Estimates, from a fitted model

Table. ML-estimated unit-cell parameter c [angstroms].
Ba3Ta2SO9 [P-62c] is 11.77
Hf6Pd0.9Al6.1 [R-3m] is 13.71
LiSnF6 [R-3] is 14.68
CoPr2Ge2 [P4/mbm] is 5.97
TbGe2Sn4Au [R-3m] is 16.19
Ag(CoS)2 [I4/mmm] is 10.93
Pr3Ti2C6 [P63/m] is 7.31
K0.48Ag0.52InTe2 [I-42d] is 10.39
LiErS2 [R-3m] is 18.73
Ga0.992Nd0.008V0.994P0.006O4 [I41/a] is 8.46
K4RuN5.92F0.08O12 [R-3] is 10.25
Nd2Cu12As7 [P63/m] is 4.456
Hf2MnGe2Pt5 [P4/mbm] is 4.296
Nd10Te14O [I41/acd] is 13.94
Bi10Te3 [R-3m] is 28.19
CeRu3Ga2 [P6/mmm] is 3.335